{"compound": "Ba2CdNi4Bi2Sb8O2", "space_group": "P4mm", "method": "ML-r²SCAN+rVV10", "imaginary part of the interband dielectric function at 1.25 eV": 20.2}
{"compound": "Ca2MgGa3Cu4", "space_group": "P-4m2", "method": "ML-r2SCAN meta-GGA", "imaginary part of the interband dielectric function at 1.25 eV": 21.0}
{"compound": "Rh2BiPt", "space_group": "P4/mmm", "method": "ML-r2SCAN meta-GGA", "imaginary part of the interband dielectric function at 1.25 eV": 41.0}
{"compound": "La8CoNi2", "space_group": "Pbcm", "method": "ML-r2SCAN meta-GGA", "imaginary part of the interband dielectric function at 1.25 eV": 37.9}
{"compound": "CaAg2Pb2", "space_group": "I4/mmm", "method": "ML-r2SCAN meta-GGA", "imaginary part of the interband dielectric function at 1.25 eV": 14.0}
{"compound": "V9Ni9GeP7", "space_group": "P4/mmm", "method": "ML-r2SCAN meta-GGA", "imaginary part of the interband dielectric function at 1.25 eV": 34.2}
{"compound": "Zn8Ga5Sn4Au2", "space_group": "Cmmm", "method": "ML-r2SCAN meta-GGA", "imaginary part of the interband dielectric function at 1.25 eV": 53.2}
{"compound": "Zn10Ir5Ru11Au2", "space_group": "P4/mmm", "method": "ML-r2SCAN meta-GGA", "imaginary part of the interband dielectric function at 1.25 eV": 43.5}
{"compound": "Hf12Mg9ZnGa4Rh4", "space_group": "Amm2", "method": "ML-r2SCAN meta-GGA", "imaginary part of the interband dielectric function at 1.25 eV": 34.3}
{"compound": "La2Al7VSiPt4", "space_group": "Cmm2", "method": "ML-r2SCAN meta-GGA", "imaginary part of the interband dielectric function at 1.25 eV": 26.5}
{"compound": "ScPtSi2", "space_group": "Cmcm", "method": "ML-r2SCAN meta-GGA", "imaginary part of the interband dielectric function at 1.25 eV": 21.6}
{"compound": "Bi2CrS4", "space_group": "P6_222", "method": "ML-r2SCAN meta-GGA", "imaginary part of the interband dielectric function at 1.25 eV": 3.85}
{"compound": "YWPd4Al2", "space_group": "P-6m2", "method": "ML-r2SCAN meta-GGA", "imaginary part of the interband dielectric function at 1.25 eV": 22.8}
{"compound": "SrAu6Al12", "space_group": "R-3m", "method": "ML-r2SCAN meta-GGA", "imaginary part of the interband dielectric function at 1.25 eV": 42.0}
{"compound": "BaHfMgTiPd10", "space_group": "P-42m", "method": "ML-r2SCAN meta-GGA", "imaginary part of the interband dielectric function at 1.25 eV": 24.6}
{"compound": "ZrTaN2", "space_group": "P6_3/mmc", "method": "ML-r2SCAN meta-GGA", "imaginary part of the interband dielectric function at 1.25 eV": 10.4}
{"compound": "Zr5PtZn4", "space_group": "P4/mmm", "method": "ML-r2SCAN meta-GGA", "imaginary part of the interband dielectric function at 1.25 eV": 30.0}
{"compound": "Ta4LaNi", "space_group": "I422", "method": "ML-r2SCAN meta-GGA", "imaginary part of the interband dielectric function at 1.25 eV": 41.7}
{"compound": "Ti2S2Si", "space_group": "Cmmm", "method": "ML-r2SCAN meta-GGA", "imaginary part of the interband dielectric function at 1.25 eV": 20.1}
{"compound": "Zn8Al2Pt", "space_group": "C2/m", "method": "ML-r2SCAN meta-GGA", "imaginary part of the interband dielectric function at 1.25 eV": 46.6}
{"compound": "TiMn4FePt5", "space_group": "C2", "method": "ML-r2SCAN meta-GGA", "imaginary part of the interband dielectric function at 1.25 eV": 35.8}
{"compound": "Ti3Cu2Ge7", "space_group": "R-3m", "method": "ML-r2SCAN meta-GGA", "imaginary part of the interband dielectric function at 1.25 eV": 38.1}
{"compound": "VFeGaZn", "space_group": "F-43m", "method": "ML-r2SCAN meta-GGA", "imaginary part of the interband dielectric function at 1.25 eV": 33.3}
{"compound": "La2V3Cu9AsP8", "space_group": "P-6", "method": "ML-r2SCAN meta-GGA", "imaginary part of the interband dielectric function at 1.25 eV": 21.4}
{"compound": "Zn6CuAg", "space_group": "I4/mmm", "method": "ML-r2SCAN meta-GGA", "imaginary part of the interband dielectric function at 1.25 eV": 21.1}
{"compound": "ZnMgRuPt", "space_group": "F-43m", "method": "ML-r2SCAN meta-GGA", "imaginary part of the interband dielectric function at 1.25 eV": 15.9}
{"compound": "YMgPt2Si2", "space_group": "P-3m1", "method": "ML-r2SCAN meta-GGA", "imaginary part of the interband dielectric function at 1.25 eV": 14.7}
{"compound": "Hf2Pd", "space_group": "Fd-3m", "method": "ML-r2SCAN meta-GGA", "imaginary part of the interband dielectric function at 1.25 eV": 30.3}
{"compound": "NiPdYAl", "space_group": "F-43m", "method": "ML-r2SCAN meta-GGA", "imaginary part of the interband dielectric function at 1.25 eV": 14.7}
{"compound": "La2BeAl2Pt", "space_group": "R-3m", "method": "ML-r2SCAN meta-GGA", "imaginary part of the interband dielectric function at 1.25 eV": 31.2}
{"compound": "As3Si", "space_group": "Pmm2", "method": "ML-r2SCAN meta-GGA", "imaginary part of the interband dielectric function at 1.25 eV": 11.6}
{"compound": "Ca2Y6As7P5Rh8", "space_group": "Pm", "method": "ML-r2SCAN meta-GGA", "imaginary part of the interband dielectric function at 1.25 eV": 16.6}